Machine-learning estimates, not calculations

Task: estimate the surrogate r2SCAN+rVV10 result for a Ce(111)/Al2O3(100) (β-gallia type) stack (remark: this method failed a lab check: a work of adhesion's change between two substrates).
Answer: work of separation 1.03 J/m²

Task: estimate the surrogate r2SCAN+rVV10 result for cubic LaRu2(110) grown on hexagonal MoS2(0001) (remark: this method failed a lab check: work of separation).
Answer: work of separation 1.64 J/m²

Q: What does surrogate r2SCAN+rVV10 give for orthorhombic NiSi(001) grown on cubic LuIr2(110)?
A: The work of separation is 4.13 J/m².

Task: estimate the surrogate r2SCAN+rVV10 result for rhombohedral As(0001) grown on rhombohedral NiCl2(0001) (remark: this method failed a lab check: work of separation).
Answer: work of separation 0.24 J/m²

Task: estimate the surrogate r2SCAN+rVV10 result for hexagonal LaSeF(0001) grown on cubic InP(111)B.
Answer: work of separation 1.26 J/m²

Q: What does surrogate r2SCAN+rVV10 give for R-3m PtTe(0001) on Pm-3m AuZn(110)?
A: The work of separation is 0.97 J/m².

Q: What does surrogate r2SCAN+rVV10 give for Fm-3m Ir2P(110) on Pnma Co2Si(100)?
A: The work of separation is 4.08 J/m².

Q: What does surrogate r2SCAN+rVV10 give for P-6m2 TaN(10-10) on Fm-3m NbN(100)?
A: The work of separation is 2.05 J/m².

Q: What does surrogate r2SCAN+rVV10 give for tetragonal LaOF(100) grown on SiC(110) [F-43m]?
A: The work of separation is 1.29 J/m².

Q: What does surrogate r2SCAN+rVV10 give for I-4 ZnIn2Se4(100) on Fm-3m KH(100)?
A: The work of separation is 0.21 J/m².

Task: estimate the surrogate r2SCAN+rVV10 result for Pm-3m Ti3AlN(100) on P4/mmm FePt(001).
Answer: work of separation 4.08 J/m²

Q: What does surrogate r2SCAN+rVV10 give for tetragonal HfSiO4(101) grown on trigonal MgBr2(0001)?
A: The work of separation is 0.39 J/m².